Neural-network predictions for real and hypothetical materials

| compound | space group | functional | total (electronic + ionic) dielectric constant |
|---|---|---|---|
| Cl1 I1 Sr1 | No. 62 | ML-r2SCAN and r2SCAN+rVV10 | 8.2 |
| As4 H3 K1 O12 | No. 12 | ML-r2SCAN | 7.3 |
| Sr2B2O5 | P-1 | ML-r2SCAN | 7.3 |
| Cs1 Mg1 N3 O6 | No. 146 | ML-r2SCAN | 5.32 |